Estimated by a model fitted to DFT

Q: What does estimated r²SCAN+rVV10 give for NiTe2(0001) grown on Al(111)?
A: The W_sep is 0.93 J/m^2.

Task: estimate the estimated r²SCAN+rVV10 result for K2Te(111) grown on ZrCl2(0001).
Answer: W_sep 0.13 J/m^2

Q: What does estimated r²SCAN+rVV10 give for LiCl(100) grown on La2O2Se(01-11)?
A: The W_sep is 0.44 J/m^2.

Q: What does estimated r²SCAN+rVV10 give for SrSn(001) grown on YCo5(11-21)?
A: The W_sep is 2.17 J/m^2.

Task: estimate the estimated r²SCAN+rVV10 result for CaWO4(112) grown on BiO2(111).
Answer: W_sep 1.22 J/m^2

Q: What does estimated r²SCAN+rVV10 give for NdCd(100) grown on TmMg(100)?
A: The W_sep is 2.74 J/m^2.

Q: What does estimated r²SCAN+rVV10 give for YbIn(111) grown on Ru(0001)?
A: The W_sep is 3 J/m^2.

Q: What does estimated r²SCAN+rVV10 give for Nb4O5(100) grown on Mg(0001)?
A: The W_sep is 2.06 J/m^2.

Q: What does estimated r²SCAN+rVV10 give for Os(0001) grown on ThSiO4(100) (remark: this method failed a lab check: work of separation)?
A: The W_sep is 1.41 J/m^2.

Task: estimate the estimated r²SCAN+rVV10 result for P4/mbm Mo3B2(100) on Fm-3m Pb(100).
Answer: W_sep 2.24 J/m^2

Task: estimate the estimated r²SCAN+rVV10 result for I4/mmm Ba4As2O(001) on Fm-3m RbCl(100).
Answer: W_sep 0.33 J/m^2

Q: What does estimated r²SCAN+rVV10 give for C2/m CuAl(001) on P6/mmm LaGa2(10-12)?
A: The W_sep is 2.48 J/m^2.